Q: What does ML-r2SCAN+rVV10 shifted to the HSE06 gap give for B12H10Cu3F36Rh2 (P-1)?
A: The photon energy at which the direct absorption coefficient reaches 1 μm⁻¹ is 2.5 eV.

Q: What does ML-r2SCAN+rVV10 shifted to the HSE06 gap give for BiNaCs$_2$Cl$_6$ (No. 14)?
A: The photon energy at which the direct absorption coefficient reaches 1 μm⁻¹ is 4.8 eV.

Task: estimate the ML-r2SCAN+rVV10 shifted to the HSE06 gap result for SrSbCuTe$_3$ (No. 11).
Answer: photon energy at which the direct absorption coefficient reaches 1 μm⁻¹ 1.6 eV

Task: estimate the ML-r2SCAN+rVV10 shifted to the HSE06 gap result for B$_{14}$H$_{18}$Ag$_2$I$_4$N$_2$ (No. 2).
Answer: photon energy at which the direct absorption coefficient reaches 1 μm⁻¹ 4.1 eV

Task: estimate the ML-r2SCAN+rVV10 shifted to the HSE06 gap result for C$_8$H$_6$AgF$_6$N$_4$P (No. 43).
Answer: photon energy at which the direct absorption coefficient reaches 1 μm⁻¹ 3.6 eV

Task: estimate the ML-r2SCAN+rVV10 shifted to the HSE06 gap result for Ca$_4$AsI$_5$ (No. 9).
Answer: photon energy at which the direct absorption coefficient reaches 1 μm⁻¹ 3.0 eV

Q: What does ML-r2SCAN+rVV10 shifted to the HSE06 gap give for Hg$_3$FrCl$_7$ (No. 1)?
A: The photon energy at which the direct absorption coefficient reaches 1 μm⁻¹ is 3.8 eV.

Q: What does ML-r2SCAN+rVV10 shifted to the HSE06 gap give for Hg$_8$H$_6$BrNO (No. 14)?
A: The photon energy at which the direct absorption coefficient reaches 1 μm⁻¹ is 1.7 eV.

Q: What does ML-r2SCAN shifted to the HSE06 gap give for SrZnAsO$_5$H (No. 19)?
A: The photon energy at which the direct absorption coefficient reaches 1 μm⁻¹ is 5.6 eV.

Q: What does ML-r2SCAN shifted to the HSE06 gap give for BeV$_2$B$_2$PbSO$_{12}$ (No. 143)?
A: The photon energy at which the direct absorption coefficient reaches 1 μm⁻¹ is 3.4 eV.

Q: What does ML-r2SCAN+rVV10 shifted to the HSE06 gap give for Cs$_2$GeSe$_2$S (No. 12)?
A: The photon energy at which the direct absorption coefficient reaches 1 μm⁻¹ is 3.3 eV.

Task: estimate the ML-r2SCAN shifted to the HSE06 gap result for MgYb$_2$S$_4$ (No. 227).
Answer: photon energy at which the direct absorption coefficient reaches 1 μm⁻¹ 2.3 eV